Machine-learning estimates for materials that may not exist (not calculations)

Li3Sr4NiAs4 (space group P6_3/mmc) was studied in ML-r2SCAN+rVV10, where its compression modulus equals 49 GPa.
The (001) surface of C26H22N2O10S2 (space group P-1) was studied in ML-r2SCAN+rVV10, where its ionization energy equals 5.7 eV.
Fe incorporated on the Al sublattice in aluminum monosulfide (space group R-3m) was studied in ML-r2SCAN+rVV10 with HSE06 band edges (remark: further charges may be stable), where its charge-state transition level (0/-) referenced to the VBM equals 1.3 eV.
Within ML-r²SCAN, ZrNi2Ga on ZnS(110) is found to have an interface energy of 0.0 J m-2.
CsCuHgPS4 (space group I2_12_12_1) was studied in ML-HSEsol, where its estimated energy band gap equals 2.5 eV.
The (100) surface plane of Cu2VO2(AsO4) (space group C2/m) (from the bulk band edges) was studied in ML-r²SCAN, where its ionization energy equals 5.6 eV.
TaNb2Pd3 (space group Pmma) was studied in ML-r²SCAN, where its shear modulus equals 83 GPa.
Within ML-r2SCAN+rVV10, Sc3Mn4TlS10 (space group I-4) is found to have a shear modulus of 13 GPa.
Within ML-r²SCAN, a dilute Be solute in Cu (space group Fm-3m) is found to have a solution energy E_sol (elemental solute reference) of -0.1 eV.
Within ML-r²SCAN, Pd4Pt5Ge4 (space group I4/m) is found to have an estimated energy band gap of 0.0 eV.
GeSn (Sn content 9.375%)/GeSn (Sn content 3.125%), coherently strained to (001)-oriented Si0.75Ge0.25 was studied in ML-HSE06 with spin–orbit coupling (remark: this method failed a lab check), where its barrier height for holes going from Ge0.90625Sn0.09375 to Ge0.96875Sn0.03125 equals 0.1 eV.
amorphous Se-Ge-Sn (27 at.% Ge and 13 at.% Sn, balance Se) was studied in ML-r2SCAN+rVV10 (remark: a learned potential made the glass), where its mass density ρm equals 4.7 g/cm3.
Within ML-GGA-PBEsol, Nb6Ga3Co6Ni16Ge10 (space group Fm-3m) is found to have an E_f of -0.4 eV per atom.
La2Y2Hf6TiN12 (space group R-3m) was studied in ML-r²SCAN, where its E_f equals -1.9 eV per atom.
Within ML-r²SCAN, BaMgGa3 (space group I-4m2) is found to have a plasma energy ħω_p of 4.2 eV.
AlSnTe3 (0001) (space group P-31m) (from the bulk band edges) was studied in ML-HSE, where its ionization energy equals 5.5 eV.
VRuB (space group P-62m) was studied in ML-r²SCAN, where its E_f equals -0.6 eV per atom.
SrPbTeO6 (space group R3) was studied in ML-r²SCAN, where its ε∞ equals 3.8.
Ag2Be2SnS5 (space group P63) was studied in ML-HSE, where its estimated energy band gap equals 1.9 eV.
Sc8TiN6 (01-18) (space group R-3) was studied in ML-r²SCAN, where its vacuum work function equals 2.7 eV.
Within ML-r²SCAN, Nb2H (10-12) (space group P-31m) is found to have a C adsorption energy (r2SCAN) of 0.4 eV.
Within ML-r2SCAN+rVV10 with HSE06 band edges, P42/mnm FeF2(110) on R-3m CdCN2(11-20) is found to have a barrier height for holes going from FeF2 to CdCN2 of 0.7 eV.
Rb2ReCl5F (space group I4mm) was studied in ML-r2SCAN+rVV10, where its mh equals 4 m_0.
Within ML-HSE, the (10-17) surface of La3Hf3Zn3As3O10 (space group R-3m) (from the bulk band edges) is found to have an ionization energy of 3.8 eV.
Rh4LaZn5 (space group P4/mmm) was studied in ML-r²SCAN, where its E_f equals -0.5 eV per atom.
Within ML-r2SCAN+rVV10 with HSE06 band edges, BaZnO2(10-12) [P3_121] with a SrF2(110) [Fm-3m] overlayer, lattice match 2 is found to have a barrier height for holes going from SrF2 to BaZnO2 of -3.6 eV.
Pt2ZrW (space group Cmcm) was studied in ML-r²SCAN, where its estimated energy band gap equals 0.0 eV.
Sr2AgO2Cl (10-14) (space group R-3m) was studied in ML-r²SCAN, where its ionization energy equals 4.5 eV.
Within ML-r²SCAN, crystalline Sc3WN4 on amorphous HfO2 (remark: a learned potential made the glass) is found to have an unrelaxed W_sep of 2.3 J m-2.
Within ML-r²SCAN, Mg2ReN3 (space group C2/c) is found to have a compression modulus of 172 GPa.
A neutral W vacancy in W4MoO12 (space group P1) (W-rich) was studied in ML-r²SCAN, where its E_form equals 3.2 eV.
Within ML-r²SCAN, TiS on Si(001) is found to have an interface energy of 1.4 J m-2.